{"formula": "GaAs0.75Sb0.25/Al0.8125Ga0.1875P on Al0.5625Ga0.4375P(001)", "xc": "ML-HSE06 with spin–orbit coupling", "estimated band gap of Al0.8125Ga0.1875P [eV]": 2.23}
{"formula": "Al0.8125Ga0.1875As0.25Sb0.75/In0.125Al0.75Ga0.125As on InP(001)", "xc": "ML-HSE06 with spin–orbit coupling", "estimated band gap of In0.125Al0.75Ga0.125As [eV]": 1.67}
{"formula": "Hg0.0625Cd0.8125Mg0.125S0.125Se0.875/MgSe on ZnTe(001)", "xc": "ML-HSE06 with spin–orbit coupling", "estimated band gap of MgSe [eV]": 3.37}
{"formula": "AlAsP (P content 12.5%)/In0.1875Al0.8125As0.9375P0.0625 heterojunction, pseudomorphic on Si0.03Ge0.97(001)", "xc": "ML-HSE06 with spin–orbit coupling", "estimated band gap of In0.1875Al0.8125As0.9375P0.0625 [eV]": 1.89}
{"formula": "InAsP (P content 62.5%)/gallium phosphide heterojunction, pseudomorphic on In0.25Al0.75As(001)", "xc": "ML-HSE06 with spin–orbit coupling", "estimated band gap of GaP [eV]": 1.07}
{"formula": "AlAsSb (Sb content 37.5%)/AlGaSb (Al content 37.5%) heterojunction, pseudomorphic on GaSb(001)", "xc": "ML-HSE06 with spin–orbit coupling", "estimated band gap of Al0.375Ga0.625Sb [eV]": 1.04}
{"formula": "In0.375Al0.4375Ga0.1875As/AlP0.25Sb0.75 on InP(001)", "xc": "ML-HSE06 with spin–orbit coupling", "estimated band gap of AlP0.25Sb0.75 [eV]": 1.26}
{"formula": "Zn0.3125Mg0.6875S/Al0.5Ga0.5P on GaP(110)", "xc": "ML-HSE06 with spin–orbit coupling", "estimated band gap of Al0.5Ga0.5P [eV]": 2.20}
{"formula": "Cd0.25Mg0.75S0.3125Se0.6875/indium phosphide heterojunction, pseudomorphic on InP(001)", "xc": "ML-HSE06 with spin–orbit coupling", "estimated band gap of InP [eV]": 1.40}
{"formula": "In0.4375Ga0.5625As0.375Sb0.625/AlAs0.6875Sb0.3125 on InAs0.6875P0.3125(001)", "xc": "ML-HSE06 with spin–orbit coupling", "estimated band gap of AlAs0.6875Sb0.3125 [eV]": 1.33}
{"formula": "Al0.375Ga0.625As/Al0.6875Ga0.3125Sb on Al0.5Ga0.5As0.25Sb0.75(001)", "xc": "ML-HSE06 with spin–orbit coupling", "estimated band gap of Al0.6875Ga0.3125Sb [eV]": 1.20}
{"formula": "AlGaAs (Al content 25%)/In0.0625Al0.9375As0.9375P0.0625 heterojunction, pseudomorphic on GaAs(001)", "xc": "ML-HSE06 with spin–orbit coupling", "estimated band gap of In0.0625Al0.9375As0.9375P0.0625 [eV]": 1.94}
{"formula": "Hg0.3125Cd0.6875Se/ZnTe on CdSe(001)", "xc": "ML-HSE06 with spin–orbit coupling", "estimated band gap of ZnTe [eV]": 1.98}
{"formula": "InGaAs (In content 6.25%)/Hg0.625Mg0.375S0.75Te0.25 heterojunction, pseudomorphic on InP(001)", "xc": "ML-HSE06 with spin–orbit coupling", "estimated band gap of Hg0.625Mg0.375S0.75Te0.25 [eV]": 1.01}
{"formula": "AlAsSb (Sb content 12.5%)/GaAsSb (Sb content 12.5%) heterojunction, pseudomorphic on GaAs(110)", "xc": "ML-HSE06 with spin–orbit coupling", "estimated band gap of GaAs0.875Sb0.125 [eV]": 1.06}
{"formula": "GaAsSb (Sb content 25%)/Al0.9375Ga0.0625As0.5625Sb0.4375 heterojunction, pseudomorphic on In0.625Al0.375As(001)", "xc": "ML-HSE06 with spin–orbit coupling", "estimated band gap of Al0.9375Ga0.0625As0.5625Sb0.4375 [eV]": 1.50}